Values estimated by a neural network for real and hypothetical materials

an ML model of a dielectric-dependent hybrid+SOC gives β-Al0.25Ga1.75O3/β-Al0.25In0.5Ga1.25O3 on β-AlIn0.5Ga0.5O3(010) (remark: this method failed a lab check) a valence band offset ΔE<sub>v</sub> (positive if lower in β-Al<sub>0.25</sub>In<sub>0.5</sub>Ga<sub>1.25</sub>O<sub>3</sub>) of -0.07 eV. ML-HSE06 gives the (311) surface plane of cesium hexachloroselenate(IV) (Cs<sub>2</sub>SeCl<sub>6</sub>) (Fm-3m) (from the bulk band edges) an E<sub>vac</sub> − E<sub>VBM</sub> of 6.97 eV. ML-RPBE gives the (001) surface plane of RuTi<sub>4</sub>Zr (C2/m) an E<sub>ad</sub> of H using RPBE of -1.00 eV. ML-r²SCAN+rVV10 with HSE06 band edges predicts that the TiP<sub>2</sub>S<sub>6</sub>(110)/Ca<sub>2</sub>SnO<sub>4</sub>(010) interface has a valence band offset ΔE<sub>v</sub> (positive if lower in Ca<sub>2</sub>SnO<sub>4</sub>) of 0.91 eV. ML-r²SCAN+rVV10 predicts that BaCrInSe2O2 (Cmc21) has a predicted band-gap energy of 1.33 eV. ML-r²SCAN+rVV10 predicts that Ac<sub>2</sub>Ce<sub>2</sub>O<sub>7</sub> (Fd-3m) has an effective mass of electrons of 26.2 mₑ. ML-r²SCAN predicts that CuHg<sub>2</sub>O<sub>18</sub>P<sub>4</sub>Pt<sub>2</sub>Y<sub>2</sub> (R-3) (calculated at 300 K) has a lattice thermal conductivity κ<sub>pure</sub> of isotopically pure material of 1.44 W m⁻¹ K⁻¹. ML-r²SCAN gives FeLaSi<sub>3</sub> (P-3c1) a Drude plasma frequency of 2.33 eV. ML-r²SCAN+rVV10 predicts that P63/mmc Ru(10-10) on I4/mcm CuAl2(110) (remark: this method failed a lab check) has an interface separation energy of 4.79 J/m^2. ML-r²SCAN predicts that amorphous SiO2/HfO2 with an oxide layer of 75% Li and 25% Zr (remark: a learned potential made the glass; this method failed a lab check; the HfO2 is largely crystalline) has a V<sub>th</sub> shift of -0.739 V. ML-r²SCAN with HSE06's shift predicts that a-BSiLiO<sub>x</sub> (B:Si:Li = 43:30:27) (remark: a learned potential made the glass; this method failed a lab check) has a predicted Tauc gap energy E<sub>T</sub> of 7.33 eV. ML-r²SCAN+rVV10 predicts that a-In–As–Se (41 at.% In, 16 at.% As and 43 at.% Se) (remark: a learned potential made the glass) has a formation energy per atom of -0.42 eV per atom. ML-r²SCAN gives amorphous N19Sb25Se41Te15 (remark: a learned potential made the glass) a low-frequency dielectric constant of 27.6. ML-HSE06 predicts that amorphous Ca55As45 oxynitride with 19% N (remark: a learned potential made the glass) has a predicted band gap (tail states included) of 3.88 eV. ML-r²SCAN+D3 predicts that amorphous Ge25As11Si34Te30 (remark: a learned potential made the glass) has a formation energy per atom of 0.04 eV per atom. ML-r²SCAN+D4 predicts that FeC12 (P6/mmm) has an incompressibility of 195 GPa. ML-r²SCAN predicts that the TaFe–HfO<sub>2</sub> interface (remark: a learned potential made the glass; this method failed a lab check) has a metal gate effective work function of 3.80 eV. ML-r²SCAN+rVV10 with HSE06 band edges predicts that a TiSi<sub>2</sub>(021) (Cmcm)/InGa<sub>3</sub>N<sub>4</sub>(010) [wurtzite (11-20)] Schottky contact (remark: this method failed a lab check) has an electron barrier height of 0.07 eV. ML-r²SCAN predicts that AuSi3 on amorphous ZrO2 (remark: a learned potential made the glass) has a rigid work of separation of 2.09 J/m^2. ML-r²SCAN predicts that dilute-limit Cu incorporation in metallic silver (Ag) (Fm-3m) has a solution energy relative to the elemental solute of 0.42 eV. ML-r²SCAN gives amorphous Ta46Si39Y15 oxynitride with 40% N (remark: a learned potential made the glass) a formation energy per atom of -2.22 eV per atom. ML-r²SCAN gives a solid solution of indium in copper at a temperature of 850 K a Gibbs free energy of grain boundary segregation of -0.54 eV. ML-r²SCAN gives the crystalline Y–ZrO<sub>2</sub> interface (remark: a learned potential made the glass) a rigid work of separation of 5.00 J/m^2. ML-r²SCAN predicts that a neutral Ag vacancy in Li3Ag5Cd8In8S24 (P2) (Ag-rich) has an energy of formation of 1.25 eV. ML-r²SCAN+rVV10 with HSE06 band edges gives the HfS<sub>2</sub>(0001)/Si(111) interface, lattice match 3 a valence band offset ΔE<sub>v</sub> (positive if lower in Si) of -0.71 eV. ML-r²SCAN predicts that dilute-limit Zr incorporation in elemental manganese (Mn) (P4<sub>1</sub>32) has a solution energy relative to the elemental solute of 0.18 eV. ML-PBEsol gives a neutral Co vacancy in LiPr2Co2 (R-3m) (Co-rich) an energy of formation of 0.58 eV. ML-HSE06 predicts that HfNi<sub>2</sub>O<sub>4</sub> (P2<sub>1</sub>/c) has a predicted band-gap energy of 4.49 eV. ML-r²SCAN with HSE06 band edges gives ScAl3 on BAs(110) (remark: this method failed a lab check) an electron barrier height of 1.42 eV. an ML model of a dielectric-dependent hybrid+SOC gives the KNbO<sub>3</sub>/SrZrO<sub>3</sub> heterojunction, (001) orientation, at the in-plane lattice constant of BaHf<sub>0.75</sub>Ti<sub>0.25</sub>O<sub>3</sub> (remark: this method failed a lab check) a conduction band offset ΔE<sub>c</sub> (positive if lower in KNbO<sub>3</sub>) of 2.49 eV. ML-r²SCAN+rVV10 predicts that the (011) surface plane of AgMoS<sub>4</sub>Ta (Cmcm) (from the bulk band edges) has an E<sub>vac</sub> − E<sub>VBM</sub> of 5.15 eV. ML-r²SCAN predicts that Lu<sub>3</sub>Si<sub>5</sub> on top of 3C-SiC(100) has an interfacial energy σ of 1.72 J/m^2.